Calculated results with some random noise added

{"compound": "alpha-CaF2", "system": "oxygen-oxygen pair (O_{F}–O_{F})", "method": "approximate DFT-HSE06", "transition level ε(2+/+) measured from the VBM [eV]": 2.2}
{"compound": "4H-SiC", "space_group": "P63mc", "system": "S on C's site next to interstitial O", "method": "approximate DFT-HSE06", "association energy for S_{C}•• + O_{i}′′ ⇌ (S_{C}–O_{i})× (positive = bound) [eV]": 2}
{"compound": "beta-Ga2O3", "space_group": "C2/m", "system": "Li on Ga's site next to Li on Ga's site", "method": "approximate DFT-HSE06", "remark": "Li_Ga–Li_Ga(-4) may not be converged", "transition level ε(3-/4-) measured from the VBM [eV]": 3.3}
{"compound": "rutile GeO2", "system": "gallium-silicon pair (Ga_{Ge}–Si_{Ge})", "method": "approximate DFT-HSE06", "association energy for Fermi level in the middle of the gap (positive = bound) [eV]": 0.11}
{"compound": "BN", "space_group": "P63/mmc", "system": "Na migration by the interstitial mechanism, hexagonal, charge +1", "method": "approximate DFT-r2SCAN", "(0 0 1) in-plane migration barrier [eV]": 0.54}
{"compound": "sinoite (Si2N2O)", "system": "aluminum-nitrogen pair (Al_{Si}–N_{O})", "method": "approximate DFT-HSE06", "association energy for Al_{Si}′ + N_{O}× ⇌ (Al_{Si}–N_{O})′ (positive = bound) [eV]": -0.13}
{"compound": "β-Si3N4", "space_group": "P6_3/m", "system": "oxygen-vacancy pair (O_{N}–V_{N})", "method": "approximate DFT-HSE06", "remark": "the host may rearrange around O_N(0)", "association energy for O_{N}× + V_{N}′ ⇌ (O_{N}–V_{N})′ (positive = bound) [eV]": 1.53}
{"compound": "anatase TiO2", "space_group": "I4_1/amd", "system": "yttrium-hydrogen pair (Y_{Ti}–H_{i})", "method": "approximate DFT-HSE06", "association energy for Y_{Ti}′ + H_{i}• ⇌ (Y_{Ti}–H_{i})× (positive = bound) [eV]": 0.62}
{"compound": "diamond cubic Si", "space_group": "Fd-3m", "system": "tin-nickel pair (Sn_{Si}–Ni_{i})", "method": "approximate DFT-HSE06", "remark": "Sn_Si–Ni_i(0) is lower with its parts further apart", "transition level ε(+/0) measured from the VBM [eV]": 0.36}
{"compound": "cubic Y2O3", "system": "germanium-hydrogen pair (Ge_{Y}–H_{i})", "method": "approximate DFT-HSE06", "association energy for Fermi level at the host's own trapped hole's level (positive = bound) [eV]": 0.36}
{"compound": "Hf1 O4 Zr1", "space_group": "Pc", "system": "carbon-hydrogen pair (C_{O}–H_{i}), ordered alloy structure", "method": "approximate DFT-HSE06", "transition level ε(+/-) measured from the VBM [eV]": 3.33}
{"compound": "polar orthorhombic HfO2", "space_group": "Pca2_1", "system": "zirconium interstitial migration, 2+ charge state, unpaired electrons: 2", "method": "approximate DFT-r2SCAN", "remark": "The search reached its limit of time before it had tried every likely hop, so a lower path is likelier than usual; r2SCAN's barrier changed by +0.51 eV from the smaller supercell to the larger, so it may not be converged in the cell's size; If the spin changes on the way, to 0 unpaired electrons, the barrier in r2SCAN could be as low as 2.00 eV; If the spin changes on the way, to 0 unpaired electrons, the barrier in HSE06 could be as low as 2.05 eV", "(0 1 0) in-plane migration barrier [eV]": 2.75}
{"compound": "zinc-blende GaSb", "space_group": "F-43m", "system": "Be on Ga's site next to a vacancy of Ga", "method": "approximate DFT-HSE06", "remark": "Be_Ga–v_Ga(-1) may not be converged", "transition level ε(-/2-) measured from the VBM [eV]": 0.31}
{"compound": "diamond-cubic Ge", "space_group": "Fd-3m", "system": "C on Ge's site next to interstitial H", "method": "approximate DFT-HSE06", "transition level ε(0/-) measured from the VBM [eV]": -0.01}
{"compound": "zinc-blende SiGe", "system": "germanium divacancy (V_{Ge}–V_{Ge}), ordered alloy structure", "method": "approximate DFT-HSE06", "remark": "v_Ge–v_Ge(-1) can rearrange into a lower defect; v_Ge–v_Ge(-2) can rearrange into a lower defect; a lower state of v_Ge–v_Ge(-2) may be missing", "transition level ε(-/2-) measured from the VBM [eV]": 0.68}
{"compound": "LiTaO3", "space_group": "R3c", "system": "Ru migration by the interstitial mechanism, rhombohedral, charge +4, unpaired electrons: 2", "method": "approximate DFT-HSE06", "remark": "In r2SCAN the search met a form with two or more host atoms on other elements' sites, 1.9 eV under the path's top", "3D migration energy barrier E_m [eV]": 2.95}